Predictions of a model fitted to DFT for known or invented materials

Task: estimate the ML-r²SCAN+rVV10 result for the rhombohedral Ni$_{3}$S$_{2}$(01$\bar{1}$2)/tetragonal AlInAs$_{2}$(112) [zincblende (110)] interface (remark: this method failed a lab check).
Answer: work of separation 1.26 J/m²

Task: estimate the ML-r²SCAN+rVV10 result for the hexagonal Hf$_{5}$Al$_{3}$N(0001)/cubic AlAs(110) interface (remark: this method failed a lab check).
Answer: work of separation 2.23 J/m²

Q: What does ML-r²SCAN+rVV10 give for the trigonal BaMg$_{2}$Bi$_{2}$(0001)/cubic Dy$_{2}$O$_{3}$(110) interface (remark: this method failed a lab check)?
A: The work of separation is 1.21 J/m².

Q: What does ML-r²SCAN+rVV10 give for the tetragonal Zr$_{9}$S$_{2}$(001)/cubic TiN(100) interface (remark: this method failed a lab check)?
A: The work of separation is 2.86 J/m².

Task: estimate the ML-r²SCAN+rVV10 result for the orthorhombic PdS$_{2}$(001)/orthorhombic AgCd$_{2}$GaS$_{4}$(100) interface (remark: this method failed a lab check).
Answer: work of separation 0.32 J/m²

Q: What does ML-r²SCAN+rVV10 give for the orthorhombic NiSb$_{2}$(101)/hexagonal Ti$_{2}$InN(0001) interface, coincidence cell 2 (remark: this method failed a lab check)?
A: The work of separation is 3.24 J/m².

Q: What does ML-r²SCAN+rVV10 give for the cubic CdSe(110)/tetragonal CuAl$_{2}$(101) interface, coincidence cell 2 (remark: this method failed a lab check)?
A: The work of separation is 1.07 J/m².

Task: estimate the ML-r²SCAN+rVV10 result for Cmcm BaZnOS(010) on R-3m Sb2Te3(0001) (remark: this method failed a lab check).
Answer: work of separation 0.31 J/m²

Q: What does ML-r²SCAN+rVV10 give for Pnnm CuSe2(001) on P6322 BaAl2O4(0001) (remark: this method failed a lab check)?
A: The work of separation is 0.67 J/m².

Q: What does ML-r²SCAN+rVV10 give for the cubic Na$_{2}$Se(111)/SiO$_{2}$(101) (P4$_{1}$2$_{1}$2) interface (remark: this method failed a lab check)?
A: The work of separation is 1.22 J/m².

Q: What does ML-r²SCAN+rVV10 give for the cubic SrTe(100)/cubic Ca$_{2}$Ta$_{2}$O$_{7}$(110) interface (remark: this method failed a lab check)?
A: The work of separation is 0.55 J/m².

Task: estimate the ML-r²SCAN+rVV10 result for P63/mmc Zr(0001) on F-43m TiPtGe(110), fit 2 (remark: this method failed a lab check).
Answer: work of separation 3.73 J/m²

Q: What does ML-r²SCAN+rVV10 give for the rhombohedral Sb$_{2}$Te$_{3}$(0001)/cubic CeO$_{2}$(111) interface (remark: this method failed a lab check)?
A: The work of separation is 0.33 J/m².

Task: estimate the ML-r²SCAN+rVV10 result for the tetragonal Cu$_{2}$ZnSiTe$_{4}$(110)/hexagonal AlTi$_{4}$N$_{3}$(0001) interface (remark: this method failed a lab check).
Answer: work of separation 2.76 J/m²

Task: estimate the ML-r²SCAN+rVV10 result for I4/mcm Cr5B3(101) on Pm-3m PbTiO3(100) (remark: this method failed a lab check).
Answer: work of separation 2.77 J/m²

Q: What does ML-r²SCAN+rVV10 give for the orthorhombic Li$_{2}$PdO$_{2}$(001)/tetragonal Bi$_{2}$MgO$_{6}$(100) interface (remark: this method failed a lab check)?
A: The work of separation is 1.64 J/m².

Q: What does ML-r²SCAN+rVV10 give for the monoclinic Pd$_{7}$Se$_{2}$(10$\bar{1}$)/cubic NbFeSb(110) interface (remark: this method failed a lab check)?
A: The work of separation is 3.16 J/m².

Task: estimate the ML-r²SCAN+rVV10 result for the TiO$_{2}$(100) (P4$_{2}$/mnm)/orthorhombic RuAl$_{2}$(111) interface (remark: this method failed a lab check).
Answer: work of separation 1.51 J/m²

Q: What does ML-r²SCAN+rVV10 give for the hexagonal WC(11$\bar{2}$0)/orthorhombic Ta$_{3}$N$_{5}$(001) interface, coincidence cell 2 (remark: this method failed a lab check)?
A: The work of separation is 3.16 J/m².

Task: estimate the ML-r²SCAN+rVV10 result for the tetragonal TiAlN$_{2}$(001) [rock salt (100)]/monoclinic Al$_{2}$Ge$_{2}$O$_{7}$(11$\bar{1}$) interface, coincidence cell 2 (remark: this method failed a lab check).
Answer: work of separation 1.83 J/m²

Task: estimate the ML-r²SCAN+rVV10 result for Im-3m Na(110) on C2/c Nb2O5(100) (remark: this method failed a lab check).
Answer: work of separation 1.22 J/m²

Task: estimate the ML-r²SCAN+rVV10 result for the cubic Pd(111)/tetragonal MgSb$_{2}$O$_{6}$(101) interface (remark: this method failed a lab check).
Answer: work of separation 1.50 J/m²

Q: What does ML-r²SCAN+rVV10 give for the tetragonal AgAlSe$_{2}$(101)/rhombohedral Ba$_{2}$NF(10$\bar{1}$4) interface (remark: this method failed a lab check)?
A: The work of separation is 1.07 J/m².

Q: What does ML-r²SCAN+rVV10 give for the cubic Na(110)/cubic NbN(100) interface (remark: this method failed a lab check)?
A: The work of separation is 0.77 J/m².

Q: What does ML-r²SCAN+rVV10 give for the cubic ZnSe(110)/rhombohedral CuAlO$_{2}$(01$\bar{1}$2) interface (remark: this method failed a lab check)?
A: The work of separation is 0.48 J/m².

Task: estimate the ML-r²SCAN+rVV10 result for Fd-3m ZnAl2O4(110) on P-6m2 MoC(11-20) (remark: this method failed a lab check).
Answer: work of separation 2.27 J/m²

Q: What does ML-r²SCAN+rVV10 give for the monoclinic MoO$_{2}$(100)/tetragonal BaHfN$_{2}$(001) interface (remark: this method failed a lab check)?
A: The work of separation is 1.04 J/m².

Task: estimate the ML-r²SCAN+rVV10 result for the cubic BaSnO$_{3}$(100)/orthorhombic LaAsTe(001) interface (remark: this method failed a lab check).
Answer: work of separation 1.64 J/m²

Task: estimate the ML-r²SCAN+rVV10 result for R-3m BaTiF6(01-12) on I4/mmm Rb2HgO2(001) (remark: this method failed a lab check).
Answer: work of separation 0.26 J/m²

Q: What does ML-r²SCAN+rVV10 give for P4/mmm FePt(100) on Cmcm Ga2ZrO5(011) (remark: this method failed a lab check)?
A: The work of separation is 1.69 J/m².

Q: What does ML-r²SCAN+rVV10 give for the cubic Ag(100)/orthorhombic ScAlN$_{2}$(110) [wurtzite (10-10)] interface, coincidence cell 2 (remark: this method failed a lab check)?
A: The work of separation is 1.30 J/m².

Task: estimate the ML-r²SCAN+rVV10 result for the hexagonal LaZn$_{5}$(10$\bar{1}$0)/tetragonal LaSF(001) interface (remark: this method failed a lab check).
Answer: work of separation 1.21 J/m²